Estimates for ideal, clean interfaces

[surrogate r2SCAN+rVV10] tetragonal TaO2(101)/tetragonal Ti5Te4(100) interface: W_sep = 0.85 J/m²
[surrogate r2SCAN+rVV10] β-ThCl4(101)/orthorhombic KCuO2(010) interface: W_sep = 0.19 J/m²
[surrogate r2SCAN+rVV10] P4bm Ba2TiSi2O8(100) on Pnma SrCO3(100): W_sep = 1.08 J/m²
[surrogate r2SCAN+rVV10] P-3m1 Hf2N2S(01-11) on P3121 Te(10-10): W_sep = 0.47 J/m²
[surrogate r2SCAN+rVV10] monoclinic Pt3Si(10-1)/cubic ScPdSb(110) interface (remark: this method failed a lab check: work of separation): W_sep = 2.59 J/m²
[surrogate r2SCAN+rVV10] FeB-type ZrGe(010)/α-Pt2Si(101) interface: W_sep = 2.92 J/m²
[surrogate r2SCAN+rVV10] cubic ScPd3(111)/hexagonal Al5C3N(0001) interface (remark: this method failed a lab check: work of separation): W_sep = 1.86 J/m²
[surrogate r2SCAN+rVV10] P63mc MgTe(10-10) on Pnma BaSi2O5(100): W_sep = 0.78 J/m²